Machine-learning estimates, not calculations

formula & method & remark & separation work [J/m^2] \\
\hline
B$_{6}$P (0001) [R$\bar{3}$m] with a MgBe$_{2}$N$_{2}$ (0001) [P$\bar{3}$m1] overlayer & ML-estimated r²SCAN+rVV10 & - & 2 \\
Pa (110) [I4/mmm] with a TaSi$_{2}$ (0001) [P6$_{4}$22] overlayer & ML-estimated r²SCAN+rVV10 & - & 3.8 \\
BaAgSb (10$\bar{1}$0) [P6$_{3}$/mmc] with a PdGa (110) [P2$_{1}$3] overlayer & ML-estimated r²SCAN+rVV10 & this method failed a lab check: work of separation & 1.4 \\
InP (100) [F$\bar{4}$3m] with a ZrS (001) [P4/nmm] overlayer & ML-estimated r²SCAN+rVV10 & this method failed a lab check: work of separation & 0.9 \\
CoSi (111) [P2$_{1}$3] with a Tl (0001) [P6$_{3}$/mmc] overlayer & ML-estimated r²SCAN+rVV10 & - & 2 \\
P-6m2 ZrTe(10-10) on I-42d CuGaSe2(110) & ML-estimated r²SCAN+rVV10 & this method failed a lab check: work of separation & 0.3 \\
Tm (0001) [P6$_{3}$/mmc] with a Co$_{2}$Al$_{9}$ (011) [P2$_{1}$/c] overlayer & ML-estimated r²SCAN+rVV10 & - & 3.2 \\
P4/mbm Hf3Ge2(100) on Pm-3m CuAu3(110) & ML-estimated r²SCAN+rVV10 & - & 3.6 \\